Machine-learning estimates, not calculations

- monoclinic hafnium oxide, Sc_{Hf}–Br_{O} complex: ML-estimated DFT-HSE06 (remark: shallow levels aren't counted) charge-state transition level (+3/+2) referenced to the VBM 0.13 eV
- ZB gallium arsenide, Zn_{Ga}–F_{As} complex: ML-DFT-HSE06 association energy (isolated defects minus complex) for neutral defects 1.52 eV
- wurtzite gallium nitride, Naᵢ–Feᵢ complex: surrogate DFT-HSE06 association energy (isolated defects minus complex) for Feᵢ⁺¹ + Naᵢ⁺¹ ⇌ (Feᵢ–Naᵢ)⁺² -0.29 eV
- monoclinic zirconia, vanadium diffusing interstitially, 3+ charge state: ML-DFT-HSE06 migration barrier 2.3 eV
- A-lanthanum oxide, S_{O}–S_{O} complex: ML-estimated DFT-HSE06 (remark: shallow levels aren't counted) charge-state transition level (+6/+4) referenced to the VBM 1.25 eV
- α-quartz silica, As diffusing interstitially, 3+ charge state: surrogate DFT-r2SCAN migration barrier 0.55 eV
- theta-Al2O3 in C2/m, Mn on Al's site next to S on O's site: ML-DFT-HSE06 association energy (isolated defects minus complex) for Mn_{Al}⁻¹ + S_{O}⁰ ⇌ (Mn_{Al}–S_{O})⁻¹ 0.33 eV
- SnO in P4/nmm, Nb migration by the interstitial mechanism, tetragonal, charge +3: ML-estimated DFT-HSE06 migration barrier 1.02 eV